ScMgPdSn [F-43m]; ML-r²SCAN; Fermi-level DOS including spin-orbit effects 0.357 per eV per atom
RbCa2Br5 [I4/mcm], (102) surface, from the bulk band edges; ML-r²SCAN+rVV10; electron affinity χ 1.80 eV
AgMgAlTe3 [C2221], at 300 K; ML-r²SCAN; κ-weighted median phonon relaxation time 48 ps
Cd2ZnS2Se [Cmc21], at 300 K; ML-r²SCAN+rVV10; lattice thermal diffusivity 3.68 mm²/s